Properties predicted by machine learning for materials that may not exist (not calculations)

Calculations on a V2AlC/AlAs (110) stack with ML-r2SCAN yield a γ_int of 1.18 J/m².
Calculations on Na2Ge2O5 in Ima2, no. 46 with ML-r2SCANh yield a formation enthalpy of -1.86 eV per atom.
With ML-HSE06 with spin–orbit coupling, we obtain for the InGaSb (In fraction 0.25)–GaAsSb (Sb fraction 0.9375) heterointerface, coherently strained to (001)-oriented GaSb (remark: this method failed a lab check) a valence band offset of In0.25Ga0.75Sb with respect to GaAs0.0625Sb0.9375 of 0.10 eV.
With ML-r2SCAN with HSE06's shift, we obtain for non-crystalline Al2O3–SiO2 (47.1 mol% Al2O3, 52.9 mol% SiO2) (remark: a learned potential made the glass; this method failed a lab check) a predicted Tauc-plot optical bandgap of 6.04 eV.
With ML-r2SCAN+rVV10, we obtain for single-layer ZrNCl supported on PtTe an energy per unit area to separate the interface into unrelaxed slabs of 0.23 J/m².
Calculations on LaHo3Zn4P4O4 in P-1, no. 2 with ML-r2SCAN yield an electronic dielectric constant of 8.2.
With ML-r2SCAN, we obtain for NbCo5Ga4 in P4/mmm, no. 123 a formation enthalpy of -0.18 eV per atom.
With ML-r2SCAN, we obtain for Zr3Cr3Fe4Co4Ge8 in P3m1, no. 156 a ρ(300 K) of 139 μΩ cm.